an ML model of the study of adsorption in HSE06 (starting from r2SCAN's structures) gives the (201) surface of Dy2Ag2Ca [P4/mbm] an adsorption energy of H by HSE06 of -0.97 eV. ML-r2SCAN+rVV10 with HSE06 band edges gives the Sc2Si2O7(111) (thortveitite structure)–CoAl(110) interface an electron barrier of 2.10 eV. ML-r2SCAN predicts that Ta11Fe(011) surface [No. 71] has a work function of 3.98 eV. ML-r2SCAN gives Ge4PbSbSe2 [No. 10] a bulk modulus of 56 GPa. ML-RPBE predicts that TaSi2(10-10) surface [No. 180] has an adsorption energy of S by RPBE of -1.96 eV. ML-r2SCAN predicts that CsPaUO6 [No. 74] (at T = 300 K) has an isotopically pure lattice thermal conductivity of 1.92 W/(m K). ML-r2SCAN predicts that Co73B18Al9 glass (remark: a learned potential made the glass) has a formation energy of -0.02 eV/atom. ML-r2SCAN gives a TaS2 contact to CdTe(001) an interface energy of 0.32 J/m². ML-r2SCAN+rVV10 gives Ca3ThN3 [No. 31] a predicted band gap of 0.00 eV. ML-r2SCAN gives Nb6Zn9Ga3Ag5 [No. 2] a plasma frequency of 2.86 eV. ML-r2SCAN+rVV10 gives the (110) surface of KNi2GaTe4 [I-4] a surface energy of 0.40 J/m2. ML-r2SCAN predicts that a neutral missing Ge atom (V_Ge) in YPdGe3 [No. 10] (at the Ge-rich extreme) has a defect formation energy of 0.91 eV.